# Estimates from a network trained on simulations for known or invented materials (not first-principles results)

According to ML-DFT-r2SCAN, rhombohedral Tl6Ba6Hf4IrTa7O36 (space group R-3m) has a predicted VBM–CBM gap of 1.77 eV.

At the ML-r²SCAN+rVV10 level, K(110) on a Si2N2O(110) substrate (remark: this method failed a lab check) shows a work of separation (WoS) of 1.17 J/m².